Output of a DFT surrogate for possibly hypothetical materials (not simulated directly):

* CsK3RbSnP3 [C2/m, monoclinic]: ML-r2SCAN+rVV10 estimated bandgap 1.14 eV
* (332) Hf4NiFe surface [I422, tetragonal]: ML-r2SCAN work function φ 3.91 eV
* silver bismuth sulfide [I-42d, tetragonal], point defect V_S^{×}, S-rich regime: ML-r2SCAN+rVV10 energy of formation 1.44 eV
* lead(001) deposited on SnO2-terminated barium stannate (001): ML-r2SCAN+rVV10 (remark: this method failed a lab check) ideal work of separation (W_sep) 0.86 J/m2
* BaTe2O6 [Cmcm, orthorhombic], point defect Y_Ba: an ML model of the study of a defect (r2SCAN, against HSE06's band edges, with one trapped carrier's self-interaction removed) (remark: further charges may be stable) ΔEf of the defect at midgap under optimal growth conditions for its formation 1.43 eV
* Y2Ag(AsO4)2 [C2/m], (001) surface, from the bulk band edges: ML-r2SCAN ionization potential (IP) 6.47 eV
* cubic KY3F10, point defect Hf_Y, at the defect's most favorable μ limit: ML-r2SCAN with HSE06 band edges (remark: further charges may be stable) defect formation energy at mid-gap -2.34 eV
* lead titanate/barium titanate heterojunction, (001) orientation, at the in-plane lattice constant of CaTiO3: an ML model of a dielectric-dependent hybrid + spin-orbit coupling (remark: this method failed a lab check) Ec(second layer) - Ec(first layer) -0.05 eV
* amorphous SiLaON (22.9 at.% Si, 17.2 at.% La, 36.5 at.% O and 23.4 at.% N): ML-r2SCAN (remark: a learned potential made the glass) estimated energy gap including band tails 3.15 eV
* NbCrO4 [Cmcm, orthorhombic], for T = 300 K: ML-r2SCAN+U isotopically pure lattice thermal conductivity 20.4 W/(m·K)
* (0001) Ir5Si3 surface [P6_3/mmc, hexagonal]: ML-r2SCAN work function φ 4.93 eV
* SmYSeS2 [Pna2_1, orthorhombic]: ML-HSE06 (remark: 4f levels left out) estimated bandgap 2.23 eV
* iron [I4/mmm, tetragonal], dilute limit of Si doping: ML-r2SCAN solution enthalpy referenced to the pure solute element -0.96 eV
* Li5ZnPdAu5 [Amm2]: ML-r2SCAN estimated bandgap 0.00 eV
* Tl(0001) on Zr-ended CaZrO3(010) (orthorhombic perovskite structure): ML-r2SCAN+rVV10 (remark: this method failed a lab check) ideal work of separation (W_sep) 0.61 J/m2
* SnSiTeSe3 [P1, triclinic]: ML-r2SCAN enthalpy of formation -0.38 eV/atom
* palladium diselenide (001)/barium stannate (110) heterojunction, coincidence cell 2: ML-r2SCAN+rVV10 with HSE06 band edges Ev(film) - Ev(substrate) 2.44 eV
* (010) AuIn2Se surface [Cmc2_1, orthorhombic]: ML-r2SCAN work function φ 4.31 eV
* Al(001) on VB(101) (CrB structure): ML-r2SCAN+rVV10 (remark: this method failed a lab check) ideal work of separation (W_sep) 3.38 J/m2
* (101) magnesium thioaluminate surface [P-3m1, trigonal], from the bulk band edges: ML-HSE06 ionization potential (IP) 6.11 eV
* BaSnOTe [Pnma, orthorhombic]: ML-HSE06 estimated bandgap 1.66 eV
* Ag alloyed with Tl (T = 400 K): ML-r2SCAN GB segregation free energy -0.28 eV
* InAs7O19 [P-6c2]: ML-r2SCAN G 54 GPa
* Cu(111) on TiC(110) (rock salt structure): ML-r2SCAN+rVV10 (remark: this method failed a lab check) ideal work of separation (W_sep) 3.64 J/m2